Estimates, from a fitted model

Columns: ML-estimated melting point T_m [K]; ML-estimated Debye temperature Θ_D [K]
CaFe5 = 1500 375
Ni1 Ti3 = 1400 376
Br3 Nb1 O1 = 580 154
I6 Na3 Sc1 = 800 136
Cl2 O1 S1 = 200 149
Cl6 K3 Rh1 = 820 200
I4 Nb1 Nd1 O8 Sr6 = 1800 246
Hg1 Mn4 Si2 Te9 = 1000 164
Cl10 K3 Pr1 S1 W1 = 720 172
Ta9Mo = 2900 268
As1 Cl3 F3 H8 O3 = 300 226
Ag2 Hg1 Se4 Si1 = 1000 168
Ir5 Ta3 = 2700 315
Ce1 La1 O3 = 2500 354
Al1 H8 N4 Na1 = 610 443
F1 Na1 S1 (space group #225) = 580 312
Cr2 Hg3 Pt2 = 1200 210
Ca4 Hf3 S10 = 1700 309
Na3LaCl6 = 850 236
Ga2 Sb1 = 530 215
Ti₀.₉₈Hf₀.₀₂O₂ = 2100 735
F6 Nd1 Rb3 = 1300 221
Pd2GeSe4 = 960 186
As1 Cd1 Li1 = 1200 299
La1 P1 Ru1 = 2000 276
NbP₀.₉₀₂₅As₀.₀₄₇₅ = 2300 551
Dy3 Mg3 P5 = 1900 359
ZrRh2 = 2000 330
Zr3B2 (space group I4/mcm) = 2200 443
I2 O7 = 460 275
CrAgP2O6 = 1300 405
cobalt(III) bromide = 500 147